Estimates, from a fitted model

Columns: ML-estimated static dielectric constant; ML-estimated band gap [electronvolts]; ML-estimated thermal conductivity [W/(cm K)]; ML-estimated bulk modulus [GPa]
CsRbMoP2O9 = 8.4 2.78 0.0152 30.4
K5C4N3O6 = 5.5 5.31 0.0152 22.7
PbZr0.17Ti0.83O3 = 121 3.75 0.0172 76
Ca2NiTeO6 = 13.3 3.68 0.0293 151
Fe2Ge0.7Si0.3O4 (Pnma, No. 62) = 9.6 2.82 0.0262 140
Ag3InB2O6 = 9.7 2.61 0.0216 107
Er0.8Y0.2AlO3 = 15.6 7.25 0.0441 209
Mg0.96V2Zn0.04O6 = 11.8 2.37 0.0414 68
Al0.92Sc0.08N = 10.8 5.69 0.137 195
LiMg0.96Zn0.04PO4 = 7.3 8.19 0.0327 97
Ca4La3PrO10 = 25.4 5.15 0.0135 111
P6Ge3Se2O25 = 7.2 5.50 0.0388 55
Ga1.091Al1.708B0.2N4 = 9.1 4.24 0.089 166
CaSm2CuO5 = 18.3 2.16 0.0244 133
Ho2MnPtO6 (P21/c, No. 14) = 16.2 1.71 0.0254 180
LaAlS3 = 21.0 2.93 0.0166 81
NiO0.94S0.06 = 12.7 3.33 0.161 185
SrAl4Si3SnO15 = 8.0 5.97 0.0240 128
Eu2GeO5 = 11.9 3.30 0.0396 107
CuTeIrO6 = 12.4 0.97 0.092 190
NdGeBiO5 = 26.0 3.40 0.0170 101
Ba3As3IO10 (Pnma, No. 62) = 9.1 4.11 0.0165 56
ErBr2.97Cl0.03 = 6.8 4.99 0.0110 17.7
Tl0.04Na0.96V2S5 = 11.6 0.64 0.0150 34.2